Estimates from a network trained on simulations for real and hypothetical materials (not simulated directly):

[ML-r2SCAN meta-GGA] Sc3Zn12Co8Ag in I4/mmm: product of electrical resistivity ρ and carrier mean free path λ = 25 ×10⁻¹⁶ Ω m²